Learned estimates of DFT results for possibly hypothetical materials (not first-principles results):

According to ML-r²SCAN, Ca2 Ge3 Rh4 Zn1 in C2, no. 5 has an elastic constant (C12) of 86 GPa.
According to ML-r²SCAN, Ag1 As8 Cd3 Cs1 Fe3 La4 in R3m, no. 160 has an elastic constant (C12) of 35 GPa.
At the ML-r2SCAN+rVV10 level, Y6Ge3SSe2 in C2/m shows an elastic constant (C12) of 31 GPa.
At the ML-r²SCAN level, Al3 F28 S1 Y7 in P1̄, no. 2 shows an elastic constant (C12) of 64 GPa.
According to ML-r2SCAN+rVV10, As2 Hf1 Sr1 in R3̄m, no. 166 has an elastic constant (C12) of 34 GPa.
At the ML-r²SCAN level, Ca2 In3 Sc1 in Cmmm, no. 65 shows an elastic constant (C12) of 25 GPa.
At the ML-r²SCAN level, V3P2S in P63/mmc shows an elastic constant (C12) of 60 GPa.
According to ML-r²SCAN, Co4 Mn1 Se8 in F4̄3m, no. 216 has an elastic constant (C12) of 45 GPa.
At the ML-r²SCAN level, Cu1 In3 La7 Rh1 Zn4 in P3̄m1, no. 164 shows an elastic constant (C12) of 40 GPa.
According to ML-r²SCAN, Ag1 Ca6 Hf3 La6 Ti3 in P6/mmm, no. 191 has an elastic constant (C12) of 23 GPa.
According to ML-r²SCAN, La1 Mg2 Ni8 Y1 in R3m, no. 160 has an elastic constant (C12) of 95 GPa.
According to ML-r2SCAN+U, Ba2 O4 V1 in P2₁/c, no. 14 has an elastic constant (C12) of 50 GPa.
At the ML-r2SCAN+U level, Mg1 O14 P4 V3 in Cmcm, no. 63 shows an elastic constant (C12) of 85 GPa.
According to ML-r²SCAN, Ta6Sn5 in Immm has an elastic constant (C12) of 103 GPa.
At the ML-r²SCAN level, Mg2Al5CrCo4 in P-6m2 shows an elastic constant (C12) of 78 GPa.
According to ML-r²SCAN, CsFeC3N5 in P1 has an elastic constant (C12) of 23 GPa.
According to ML-r²SCAN, In3 O1 Pd19 Pt24 Sc3 in R3̄m, no. 166 has an elastic constant (C12) of 174 GPa.
According to ML-r²SCAN, Cr1 Fe4 Rh1 in F4̄3m, no. 216 has an elastic constant (C12) of 121 GPa.
According to ML-r²SCAN, Co8 Ge9 Se12 Si3 in P1, no. 1 has an elastic constant (C12) of 55 GPa.
According to ML-r²SCAN, sodium monophosphide (NaP) in P2₁2₁2₁, no. 19 has an elastic constant (C12) of 19 GPa.
According to ML-r²SCAN, Rh1 Sb5 Ti10 in I422, no. 97 has an elastic constant (C12) of 102 GPa.
According to ML-r²SCAN, Nb1 Ni12 Pd8 V3 in R3m, no. 160 has an elastic constant (C12) of 161 GPa.
At the ML-r²SCAN level, V2Mn2Fe2GeN in C2 shows an elastic constant (C12) of 83 GPa.
At the ML-r2SCAN+rVV10 level, AgYHfSe4 in Imma shows an elastic constant (C12) of 37 GPa.
According to ML-r²SCAN, Pt8 Zn3 Zr15 in P2₁, no. 4 has an elastic constant (C12) of 116 GPa.
At the ML-r²SCAN level, NbMoGa in I4mm shows an elastic constant (C12) of 142 GPa.
At the ML-r²SCAN level, B1 Co4 Hf1 in P6/mmm, no. 191 shows an elastic constant (C12) of 160 GPa.
At the ML-r²SCAN level, Ag1 Fe3 Ni2 in P4/mmm, no. 123 shows an elastic constant (C12) of 106 GPa.
At the ML-r²SCAN level, Co1 Cr2 Mn1 N1 in P4/mmm, no. 123 shows an elastic constant (C12) of 68 GPa.
At the ML-r²SCAN level, Ca4 Ge1 Si1 in P4/mmm, no. 123 shows an elastic constant (C12) of 19 GPa.
At the ML-r2SCAN+U level, Mg14CoVO16 in Pmmm shows an elastic constant (C12) of 100 GPa.
According to ML-r2SCAN+U, Mg2 O4 Zn1 in I4₁/amd, no. 141 has an elastic constant (C12) of 82 GPa.